{"compound": "Ru8Zn2Al", "space_group": "C2/m", "method": "ML-DFT (r2SCAN)", "700–1350 nm absorption cross section per volume of a sphere in water in the small-particle limit [μm²/μm³]": 2.35}
{"compound": "Ca2Ga5Ge3Pd13", "space_group": "Immm", "method": "ML-DFT (r2SCAN)", "700–1350 nm absorption cross section per volume of a sphere in water in the small-particle limit [μm²/μm³]": 5.13}
{"compound": "Ba2Ag3In6", "space_group": "P-62m", "method": "ML-DFT (r2SCAN)", "700–1350 nm absorption cross section per volume of a sphere in water in the small-particle limit [μm²/μm³]": 4.78}
{"compound": "BaSrCaZn3B3", "space_group": "Cm", "method": "ML-DFT (r2SCAN)", "700–1350 nm absorption cross section per volume of a sphere in water in the small-particle limit [μm²/μm³]": 8.38}
{"compound": "YPd2SnBi", "space_group": "P2_1/m", "method": "ML-DFT (r2SCAN)", "700–1350 nm absorption cross section per volume of a sphere in water in the small-particle limit [μm²/μm³]": 6.08}
{"compound": "ThCo4B4", "space_group": "I4_1/acd", "method": "ML-DFT (r2SCAN)", "700–1350 nm absorption cross section per volume of a sphere in water in the small-particle limit [μm²/μm³]": 3.98}
{"compound": "La3OsAl3Co2", "space_group": "P-62m", "method": "ML-DFT (r2SCAN)", "700–1350 nm absorption cross section per volume of a sphere in water in the small-particle limit [μm²/μm³]": 4.70}
{"compound": "LiAl4Ag3Sn4", "space_group": "R3m", "method": "ML-DFT (r2SCAN)", "700–1350 nm absorption cross section per volume of a sphere in water in the small-particle limit [μm²/μm³]": 4.32}
{"compound": "Y3NiN", "space_group": "Pnma", "method": "ML-DFT (r2SCAN)", "700–1350 nm absorption cross section per volume of a sphere in water in the small-particle limit [μm²/μm³]": 8.06}
{"compound": "Ni2Au7Zn3", "space_group": "P1", "method": "ML-DFT (r2SCAN)", "700–1350 nm absorption cross section per volume of a sphere in water in the small-particle limit [μm²/μm³]": 3.83}
{"compound": "CaMo3Ga2", "space_group": "P6/mmm", "method": "ML-DFT (r2SCAN)", "700–1350 nm absorption cross section per volume of a sphere in water in the small-particle limit [μm²/μm³]": 4.44}
{"compound": "Zr4PtC2Zn", "space_group": "P-6m2", "method": "ML-DFT (r2SCAN)", "700–1350 nm absorption cross section per volume of a sphere in water in the small-particle limit [μm²/μm³]": 6.96}
{"compound": "LaMgCoZn2", "space_group": "Cmm2", "method": "ML-DFT (r2SCAN)", "700–1350 nm absorption cross section per volume of a sphere in water in the small-particle limit [μm²/μm³]": 4.54}
{"compound": "ScHfGa2", "space_group": "Amm2", "method": "ML-DFT (r2SCAN)", "700–1350 nm absorption cross section per volume of a sphere in water in the small-particle limit [μm²/μm³]": 6.96}
{"compound": "ZrAl6InCu", "space_group": "Pbcn", "method": "ML-DFT (r2SCAN)", "700–1350 nm absorption cross section per volume of a sphere in water in the small-particle limit [μm²/μm³]": 2.81}
{"compound": "CaNi6Ag6", "space_group": "Immm", "method": "ML-DFT (r2SCAN)", "700–1350 nm absorption cross section per volume of a sphere in water in the small-particle limit [μm²/μm³]": 5.13}
{"compound": "Ca4La2Ni3Ag3", "space_group": "Cc", "method": "ML-DFT (r2SCAN)", "700–1350 nm absorption cross section per volume of a sphere in water in the small-particle limit [μm²/μm³]": 5.99}
{"compound": "Th2U4Co2Ir3", "space_group": "I-43d", "method": "ML-DFT (r2SCAN)", "700–1350 nm absorption cross section per volume of a sphere in water in the small-particle limit [μm²/μm³]": 3.38}
{"compound": "LaY3Mg3Pd3", "space_group": "P1", "method": "ML-DFT (r2SCAN)", "700–1350 nm absorption cross section per volume of a sphere in water in the small-particle limit [μm²/μm³]": 5.57}
{"compound": "Sc4GeBr6", "space_group": "Pbam", "method": "ML-r²SCAN+rVV10", "700–1350 nm absorption cross section per volume of a sphere in water in the small-particle limit [μm²/μm³]": 7.18}
{"compound": "La8Fe2Sn3Ir2", "space_group": "C2/m", "method": "ML-DFT (r2SCAN)", "700–1350 nm absorption cross section per volume of a sphere in water in the small-particle limit [μm²/μm³]": 5.17}
{"compound": "Sr3Au2In", "space_group": "P4/mmm", "method": "ML-DFT (r2SCAN)", "700–1350 nm absorption cross section per volume of a sphere in water in the small-particle limit [μm²/μm³]": 6.37}
{"compound": "Mg2Rh2Si", "space_group": "I4/mmm", "method": "ML-DFT (r2SCAN)", "700–1350 nm absorption cross section per volume of a sphere in water in the small-particle limit [μm²/μm³]": 6.51}
{"compound": "La12Zr9Cu3Pd5", "space_group": "P-6m2", "method": "ML-DFT (r2SCAN)", "700–1350 nm absorption cross section per volume of a sphere in water in the small-particle limit [μm²/μm³]": 3.94}